Learned estimates of DFT results for materials that may not exist:

We ran an ML model of a dielectric-dependent hybrid with spin–orbit coupling on the interface of Y₀.₅Bi₀.₅ScO₃ with La₀.₅Y₀.₅ScO₃ on a (001) Sr₀.₅Ca₀.₅Zr₀.₅Ti₀.₅O₃ substrate (remark: this method failed a lab check) and found that its CBM of the second layer relative to the first layer is 1.2 eV.
We ran an ML model of a dielectric-dependent hybrid with spin–orbit coupling on LaAl0.75Sc0.25O3/CaSnO3 on GdScO3(001) (remark: this method failed a lab check) and found that its VBM of the first layer relative to the second layer is 0.8 eV.